ML estimates for possibly hypothetical materials (not first-principles results).

We ran ML-DFT-HSE06 on Tb(Zn) in Zn2TbO2N (No. 36) (remark: further charges may be stable; 4f levels left out) and found that its E(+1/0) - E_VBM is 2.78 eV.